Machine-learning estimates, not calculations

- P63/mmc Cr2AlC(0001) on I4/mmm Sr4As2O(101): surrogate r2SCAN+rVV10 (remark: this method failed a lab check: work of separation) work per unit area to separate the interface into two free surfaces 1.8 J m-2
- Cu3Au-type PaIr3(110) grown on orthorhombic Ba3P4(010): surrogate r2SCAN+rVV10 (remark: this method failed a lab check: work of separation) work per unit area to separate the interface into two free surfaces 3.2 J m-2
- L10 NbIr(101) grown on tetragonal PaAs2(001): surrogate r2SCAN+rVV10 work per unit area to separate the interface into two free surfaces 2.8 J m-2
- hexagonal CaIn2P2(0001) grown on orthorhombic Ag2BaSnS4(010): surrogate r2SCAN+rVV10 work per unit area to separate the interface into two free surfaces 1.2 J m-2